ML-r2SCAN+rVV10 gives monoclinic CuHgKSiTe4 (C2, no. 5) a modulus of elasticity in shear of 11.5 GPa.
ML-r2SCAN with HSE06 band edges predicts that V_{Ir} in orthorhombic IrS3Sb (Pnma, no. 62) (remark: further charges may be stable) has a (0/−) level relative to the valence band maximum of 0.18 eV.
an ML model of a dielectric-dependent hybrid with spin–orbit coupling predicts that the junction between KSb0.5Ta0.5O3 and LaGaO3 on CaZrO3(001) (remark: this method failed a lab check) has a ΔEv (KTa0.5Sb0.5O3 relative to LaGaO3) of -0.38 eV.
ML-r²SCAN predicts that hexagonal Li2Se3SiTeZn (P6_3/mmc, no. 194) has a high-frequency dielectric constant ε∞ (r2SCAN) of 5.62.
ML-r2SCAN with HSE06 band edges gives Cr_{Ta} in monoclinic O3RbTa (C2/m, no. 12) (remark: further charges may be stable) a (0/−) level relative to the valence band maximum of 2.40 eV.
ML-r2SCAN on a learned potential's paths gives interstitial Re (Re_{i}) diffusion in tetragonal IrMgRe (I4_1/amd, no. 141) (path: the easiest) a diffusion barrier of 0.83 eV.
ML-r2SCAN+rVV10 gives Te-Zr glass (6 at.% Zr, balance Te) (remark: a learned potential made the glass) a Young's modulus of 19.6 GPa.
an ML model of a dielectric-dependent hybrid with spin–orbit coupling gives the junction between β-Ga0.75Al1.25O3 and β-In0.5Al0.5GaO3 on β-Al1.25Ga0.75O3(001) (remark: this method failed a lab check) a ΔEc (β-Al0.5In0.5GaO3 relative to β-Al1.25Ga0.75O3) of -1.36 eV.
ML-r2SCAN+rVV10 gives orthorhombic AlRb3Sb2 (Ibam, no. 72) a me* of 0.221 mₑ.
ML-r2SCAN+rVV10 predicts that the (011) surface of Ir2WO6 (P212121) (from the bulk band edges) has an ionization energy of 5.81 eV.
ML-r2SCAN+rVV10 predicts that tetragonal Ga2AsP (112) [zincblende (110)] covered by cubic Cu3NbS4 (100) (remark: this method failed a lab check) has an ideal work of separation of 0.64 J/m².
ML-r²SCAN gives SiZrLaON glass (20.6 at.% Si, 12.2 at.% Zr, 5.4 at.% La, 37.7 at.% O and 24.1 at.% N) (remark: a learned potential made the glass) a static relative permittivity of 15.1.